La6AgIn (space group I4/mmm) by ML-r²SCAN => R at λ = 550 nm 67.7 %